IrO2/F-terminated diamond(111) stack | ML-r2SCAN meta-GGA | interface energy per unit area: -4.75 J/m2
Sc3In on Ge(110) | ML-r2SCAN meta-GGA | interface energy per unit area: -1.53 J/m2
LaPd5/ZnO(0001) stack | ML-r2SCAN meta-GGA | interface energy per unit area: -0.66 J/m2
VSb2/ZnTe(110) stack | ML-r2SCAN meta-GGA | interface energy per unit area: 0.82 J/m2
YSi on InGaP2(001) | ML-r2SCAN meta-GGA | interface energy per unit area: -0.68 J/m2
ScPd/ZnO(0001) stack | ML-r2SCAN meta-GGA | interface energy per unit area: -3.98 J/m2
CoGa3/β-Ga2O3(-201) stack | ML-r2SCAN meta-GGA | interface energy per unit area: 1.05 J/m2
YPd3/Ga2AsSb(001) stack | ML-r2SCAN meta-GGA | interface energy per unit area: 0.16 J/m2
ErSb/GaN(10-10) stack | ML-r2SCAN meta-GGA | interface energy per unit area: 0.66 J/m2
WIr3/ZnTe(110) stack | ML-r2SCAN meta-GGA | interface energy per unit area: 1.70 J/m2
Ta2Ni/GaSb(001) stack | ML-r2SCAN meta-GGA | interface energy per unit area: 0.82 J/m2
AuGa2/In2AsP(001) stack | ML-r2SCAN meta-GGA | interface energy per unit area: 0.54 J/m2
ScAg/InGaAs2(001) stack | ML-r2SCAN meta-GGA | interface energy per unit area: -1.02 J/m2
Ti2In5/β-Ga2O3(100) stack | ML-r2SCAN meta-GGA | interface energy per unit area: -0.72 J/m2
TiSi/F-terminated diamond(111) stack | ML-r2SCAN meta-GGA | interface energy per unit area: -3.94 J/m2
Ti3SiC2/InAlAs2(001) stack | ML-r2SCAN meta-GGA | interface energy per unit area: -0.72 J/m2
Ni/Si(111) stack, with Sr segregation | ML-r2SCAN meta-GGA | interface energy per unit area: -1.06 J/m2
ScB2/GaN(000-1) stack | ML-r2SCAN meta-GGA | interface energy per unit area: -0.15 J/m2
Pt3Sn/Cd2SeTe(001) stack | ML-r2SCAN meta-GGA | interface energy per unit area: 0.71 J/m2
Sr on GaN(10-10) | ML-r2SCAN meta-GGA | interface energy per unit area: 0.22 J/m2
ZrIr3/CdS(000-1) stack | ML-r2SCAN meta-GGA | interface energy per unit area: 0.30 J/m2
V2AlC/InAs(001) stack | ML-r2SCAN meta-GGA | interface energy per unit area: 0.64 J/m2
PtGe2/GaSb(110) stack | ML-r2SCAN meta-GGA | interface energy per unit area: 0.51 J/m2
ScCu/ZnTe(001) stack | ML-r2SCAN meta-GGA | interface energy per unit area: -0.44 J/m2